# Properties predicted by machine learning for possibly hypothetical materials (not calculations)

crystal  space group  case  theory  remark  result
CsYBe2F8  R32  Y vacancy  ML-DD-RSH-CAM  further charges may be stable  transition level above valence band (0/-1) 4.23 eV
Y3Al20CrPt8  No. 139  (112) face  ML-DFT (r2SCAN)  -  work function 4.10 eV
barium tetragermanate-type BaSi4O9  No. 150  N on the O site  ML-hybrid DFT (HSE06)  further charges may be stable  transition level above valence band (0/-1) 2.43 eV
Pt(111) on Li-ended LiAlO2(101) (γ-LiAlO2 structure)  -  -  ML-r²SCAN+rVV10  this method failed a lab check  work of separation 0.82 J/m²
a-SiO2/a-HfO2 heterostructure with a ternary oxide interlayer of 75 cation% Pm and 25 cation% Dy  -  -  ML-DFT (r2SCAN)  a learned potential made the glass; this method failed a lab check; the HfO2 is largely crystalline  threshold shift -0.515 V
monolayer WS2 on Ag(110)  -  -  ML-r²SCAN+rVV10  -  unrelaxed work of separation 0.70 J/m²
Bi2O3  No. 12  (010) face, from the bulk band edges  ML-DFT (r2SCAN)  -  ionization energy 5.02 eV
PbSnO3/SrHf0.75Sn0.25O3 heterojunction, (001) orientation, at the in-plane lattice constant of KNbO3  -  -  an ML model of a dielectric-dependent hybrid+SOC  this method failed a lab check  electron barrier from the first layer into the second 2.60 eV
BaRbSn2  No. 166  -  ML-DFT (r2SCAN)  -  bulk modulus 20.0 GPa
K2MnScS4  I-42m  -  ML-DFT (r2SCAN)  -  energy of formation -1.49 eV/atom
CaSiSe3  No. 15  -  ML-r²SCANh  without LO-TO splitting  top optical phonon 506 cm-1
In2SnO5  Cmcm  Cl on O's site  ML-r²SCAN with HSE06 band edges  further charges may be stable  transition level above valence band (+1/0) 2.86 eV